Output of a DFT surrogate for real and hypothetical materials:

- TiB(001) covered by WSe2(0001): ML-r2SCAN+rVV10 (remark: this method failed a lab check) ideal work of separation (W_sep) 1.11 J/m2
- Co2Si(001) covered by Na3As(0001), coincidence cell 2: ML-r2SCAN+rVV10 (remark: this method failed a lab check) ideal work of separation (W_sep) 1.34 J/m2
- Sr2PdO3(001) covered by MgB2(0001): ML-r2SCAN+rVV10 (remark: this method failed a lab check) ideal work of separation (W_sep) 1.67 J/m2
- Bi2Te3(0001) covered by Cu6Sn5(100): ML-r2SCAN+rVV10 (remark: this method failed a lab check) ideal work of separation (W_sep) 0.62 J/m2
- P-31m Ta2N(0001) on Pm-3m KMnF3(111): ML-r2SCAN+rVV10 (remark: this method failed a lab check) ideal work of separation (W_sep) 1.83 J/m2
- InSb(111)A covered by NdAlO3(10-14): ML-r2SCAN+rVV10 (remark: this method failed a lab check) ideal work of separation (W_sep) 0.68 J/m2
- Ga2AsP(112) [zincblende (110)] covered by 1T'-MoTe2(001): ML-r2SCAN+rVV10 (remark: this method failed a lab check) ideal work of separation (W_sep) 0.28 J/m2
- NaI(100) covered by BeO(11-20): ML-r2SCAN+rVV10 (remark: this method failed a lab check) ideal work of separation (W_sep) 0.27 J/m2
- P42/mnm GeO2(100) on P-3m1 SrMg2Sb2(0001): ML-r2SCAN+rVV10 (remark: this method failed a lab check) ideal work of separation (W_sep) 0.84 J/m2
- P21/m ZrTe3(001) on P63/mmc GaSe(0001): ML-r2SCAN+rVV10 (remark: this method failed a lab check) ideal work of separation (W_sep) 0.26 J/m2
- RbPrSe2(10-14) covered by cubic ZnS(111)A, coincidence cell 2: ML-r2SCAN+rVV10 (remark: this method failed a lab check) ideal work of separation (W_sep) 0.70 J/m2
- Fd-3m HfW2(100) on P63/mmc YCuO2(11-20): ML-r2SCAN+rVV10 (remark: this method failed a lab check) ideal work of separation (W_sep) 3.06 J/m2
- Ta2O5(100) covered by tetragonal YSi2(001): ML-r2SCAN+rVV10 (remark: this method failed a lab check) ideal work of separation (W_sep) 0.91 J/m2
- hexagonal BN(0001) covered by NiS(10-11): ML-r2SCAN+rVV10 (remark: this method failed a lab check) ideal work of separation (W_sep) 0.33 J/m2
- Ti(10-11) covered by ZrC(100), coincidence cell 3: ML-r2SCAN+rVV10 (remark: this method failed a lab check) ideal work of separation (W_sep) 3.59 J/m2
- CoGe2(201) covered by ZrB2(10-11): ML-r2SCAN+rVV10 (remark: this method failed a lab check) ideal work of separation (W_sep) 2.89 J/m2